Surrogate-model predictions

Calculations on Al on Si's site next to interstitial Fe in beta-Si3N4 with ML-predicted HSE06 (remark: shallow levels aren't counted) yield a +1/0 thermodynamic level (from VBM) of 1.22 eV.

Calculations on the first-neighbour pair formed by the Co interstitial and a single Cu interstitial in corundum (Al2O3) with ML-estimated HSE06 yield a fixed-charge binding energy for Co_i(+3) + Cu_i(+3) → Co_i–Cu_i(+6) of -2.28 eV.

Calculations on the first-neighbour pair formed by the Be interstitial and a single Zn interstitial in B4 ZnO with ML-predicted HSE06 yield a binding energy with pair and constituents neutral of -0.55 eV.

Calculations on the C_Hf-F_O complex in monoclinic HfO2 (P21/c) with surrogate HSE06 (remark: shallow levels aren't counted) yield a +3/+2 transition level relative to the CBM (downward) of 5.44 eV.

With ML-predicted HSE06, we obtain for a complex of In at a C site and Mg at a Si site in 4H-SiC a binding energy (attraction positive) for In_C(+1) + Mg_Si(-1) → In_C–Mg_Si(0) of 2.47 eV.

With ML-estimated HSE06, we obtain for a complex of one Ta atom in place of a host Cd atom and an extra Cl atom between lattice sites at nearest-neighbour separation in sphalerite-type CdTe a complex binding energy, Ta_Cd(+1) + Cl_i(-1) → Ta_Cd–Cl_i(0) of 0.57 eV.

With estimated HSE06, we obtain for Mg on Si's site next to a vacancy of Si in quartz (SiO2) (P3221) a pair binding energy for a Fermi level at the valence band's top of 3.46 eV.

Calculations on bromine on the silicon site paired with a P_Ge substitution in SiGe, ordered as zinc blende (the real alloy is random) with ML-predicted HSE06 yield a fixed-charge binding energy (q = 0) of 1.13 eV.

Calculations on the S_N-O_i pair in wurtzite GaN (P63mc) with surrogate HSE06 (remark: shallow levels aren't counted) yield a E(+1/-1) − E_VBM of 2 eV.

With estimated HSE06, we obtain for the Te_O–V_O complex in the +2 charge state in GeO2 (rutile) a long-range migration barrier of 3.69 eV.

With ML-predicted HSE06, we obtain for a complex of barium replacing an aluminum atom and substitutional oxygen on the nitrogen sublattice in wurtzite AlN (remark: shallow levels aren't counted) a thermodynamic +1/0 level above the valence band of 1 eV.

With estimated HSE06, we obtain for carbon at an oxygen site paired with a Cl_i interstitial in m-ZrO2 (remark: shallow levels aren't counted) a transition level for +3/+1 relative to the VBM of 2.82 eV.

With surrogate HSE06, we obtain for a germanium atom occupying a scandium site next to a tantalum atom occupying a scandium site in cubic Sc2O3 (Ia-3) a binding energy (positive if they attract) (Ge_Sc(-1) + Ta_Sc(+2) → Ge_Sc–Ta_Sc(+1)) of 0.86 eV.

Calculations on the Bi_Ge-Cr_i complex in diamond-cubic Ge (Fd-3m) with ML-estimated HSE06 (remark: shallow levels aren't counted) yield a position of the +2/+1 level above the VBM of 0.37 eV.

Calculations on Mo atom at an interstitial site [+1] in zinc-blende ZnS with estimated HSE06 yield a long-range migration barrier of 1.07 eV.

With ML-predicted hybrid DFT (HSE06), we obtain for a defect pair of the vanadium interstitial and the sodium interstitial in diamond cubic silicon a pairing energy (positive if bound) for neutral pair from neutral constituents of 0.57 eV.

With surrogate HSE06, we obtain for a complex of a single Si atom replacing In and As on the In sublattice at nearest-neighbour separation in ZB InP a pair binding energy at total charge +3 of -0.5 eV.

With surrogate r2SCAN, we obtain for Nb(i) with charge 0 in diamond an activation energy for migration of 2.77 eV.

Calculations on the Be_Mo-P_Mo pair in 2H-MoS2 (P63/mmc) with estimated HSE06 yield a charge-conserving binding energy for Be_Mo(-2) + P_Mo(-1) → Be_Mo–P_Mo(-3) of -0.32 eV.

Calculations on the Be_Ga-Sb_Ga complex in beta-Ga2O3 (C2/m) with ML-predicted HSE06 yield a binding energy (Fermi level at the host's own trapped hole's level) of -0.07 eV.

With ML-HSE06, we obtain for a nearest-neighbor pair of a N interstitial and a Mg atom occupying a Hf site in HfZrO4 (Pc) (an ordered alloy) a complex binding energy for total charge +2 of 2.47 eV.

Calculations on interstitial Al diffusion in SrTiO3 (I4/mcm) (tetragonal, charge +1) with surrogate r2SCAN yield a migration barrier of 1.24 eV.

Calculations on Sn on the Y sublattice adjacent to the I-on-O substitution in cubic Y2O3 (Ia-3) with ML-estimated HSE06 (remark: shallow levels aren't counted) yield a thermodynamic 0/-2 level above the valence band of 4.87 eV.

With ML-predicted HSE06, we obtain for an interstitial Cr atom in the first coordination shell of one Mg atom in place of a host Ti atom in rutile TiO2 (remark: shallow levels aren't counted) a thermodynamic charge transition level (0/-1) from the valence band of 2.42 eV.